Task: estimate the ML-r2SCAN+rVV10 result for face-centered cubic Au(111) on tetragonal SrTiN₂(001) (remark: this method failed a lab check).
Answer: work per unit area to separate the interface into two free surfaces 1.06 J/m2

Q: What does ML-r2SCAN+rVV10 give for cubic ZrRh₃(110) on fcc Cu(110), coincidence cell 2 (remark: this method failed a lab check)?
A: The work per unit area to separate the interface into two free surfaces is 4.15 J/m2.

Task: estimate the ML-r2SCAN+rVV10 result for monoclinic Ni₃Sn₄(100) on orthorhombic LaScO₃(100), coincidence cell 2 (remark: this method failed a lab check).
Answer: work per unit area to separate the interface into two free surfaces 1.51 J/m2

Task: estimate the ML-r2SCAN+rVV10 result for rock-salt NbN(100) on α-Tl(0001) (remark: this method failed a lab check).
Answer: work per unit area to separate the interface into two free surfaces 1.06 J/m2

Task: estimate the ML-r2SCAN+rVV10 result for cubic CeO₂(110) on orthorhombic Rb₂S₃(100) (remark: this method failed a lab check).
Answer: work per unit area to separate the interface into two free surfaces 0.52 J/m2

Task: estimate the ML-r2SCAN+rVV10 result for α-CaF₂(110) on hexagonal InN(0001)B, coincidence cell 2 (remark: this method failed a lab check).
Answer: work per unit area to separate the interface into two free surfaces 0.91 J/m2

Task: estimate the ML-r2SCAN+rVV10 result for P4/nmm AcOCl(001) on Fm-3m KF(100) (remark: this method failed a lab check).
Answer: work per unit area to separate the interface into two free surfaces 0.23 J/m2

Task: estimate the ML-r2SCAN+rVV10 result for tetragonal NbRu(111) on β-Ta₂N(101̄0) (remark: this method failed a lab check).
Answer: work per unit area to separate the interface into two free surfaces 4.85 J/m2

Q: What does ML-r2SCAN+rVV10 give for rhombohedral Ba₃As₂O₈(011̄2) on hexagonal AlN(101̄0) (remark: this method failed a lab check)?
A: The work per unit area to separate the interface into two free surfaces is 1.45 J/m2.

Task: estimate the ML-r2SCAN+rVV10 result for Pnma LaScO3(001) on F-43m GaSb(110) (remark: this method failed a lab check).
Answer: work per unit area to separate the interface into two free surfaces 1.01 J/m2

Task: estimate the ML-r2SCAN+rVV10 result for cubic ZrC(100) on face-centered cubic Au(110) (remark: this method failed a lab check).
Answer: work per unit area to separate the interface into two free surfaces 2.12 J/m2

Task: estimate the ML-r2SCAN+rVV10 result for Cmmm Ta5B6(010) on P42/mnm TaO2(110) (remark: this method failed a lab check).
Answer: work per unit area to separate the interface into two free surfaces 2.59 J/m2

Q: What does ML-r2SCAN+rVV10 give for monoclinic Ta₂Se₃(101̄) on delafossite PtCoO₂(011̄2) (remark: this method failed a lab check)?
A: The work per unit area to separate the interface into two free surfaces is 0.76 J/m2.

Q: What does ML-r2SCAN+rVV10 give for bct In(101) on rhombohedral NaN₃(112̄0), coincidence cell 2 (remark: this method failed a lab check)?
A: The work per unit area to separate the interface into two free surfaces is 0.27 J/m2.

Q: What does ML-r2SCAN+rVV10 give for P-62m Pd2Si(0001) on Pbcn V2C(110) (remark: this method failed a lab check)?
A: The work per unit area to separate the interface into two free surfaces is 4.53 J/m2.

Task: estimate the ML-r2SCAN+rVV10 result for cubic CoAl(100) on cubic Ta₃Al₂C(100) (remark: this method failed a lab check).
Answer: work per unit area to separate the interface into two free surfaces 5.98 J/m2

Q: What does ML-r2SCAN+rVV10 give for hexagonal Mg(0001) on orthorhombic Sr₂Nb₂O₇(010), coincidence cell 2 (remark: this method failed a lab check)?
A: The work per unit area to separate the interface into two free surfaces is 0.76 J/m2.

Task: estimate the ML-r2SCAN+rVV10 result for hexagonal ZnO(101̄0) on rhombohedral TlBiS₂(011̄2) (remark: this method failed a lab check).
Answer: work per unit area to separate the interface into two free surfaces 0.90 J/m2

Task: estimate the ML-r2SCAN+rVV10 result for cubic CoGa(110) on rhombohedral NiBr₂(0001) (remark: this method failed a lab check).
Answer: work per unit area to separate the interface into two free surfaces 0.38 J/m2

Q: What does ML-r2SCAN+rVV10 give for tetragonal Ni₃P(110) on orthorhombic Ca₂SnO₄(010) (remark: this method failed a lab check)?
A: The work per unit area to separate the interface into two free surfaces is 1.70 J/m2.

Q: What does ML-r2SCAN+rVV10 give for cubic Nb₃Sn(110) on tetragonal MgBr₂(100) (remark: this method failed a lab check)?
A: The work per unit area to separate the interface into two free surfaces is 1.01 J/m2.

Task: estimate the ML-r2SCAN+rVV10 result for cubic TaN(100) on ScNbO₄(010) [C2/c] (remark: this method failed a lab check).
Answer: work per unit area to separate the interface into two free surfaces 1.62 J/m2

Task: estimate the ML-r2SCAN+rVV10 result for MgCu2-type NdPt₂(110) on cubic InP(110) (remark: this method failed a lab check).
Answer: work per unit area to separate the interface into two free surfaces 2.07 J/m2

Q: What does ML-r2SCAN+rVV10 give for Pm-3m LaCd(100) on Fm-3m Cu(111), fit 3 (remark: this method failed a lab check)?
A: The work per unit area to separate the interface into two free surfaces is 2.53 J/m2.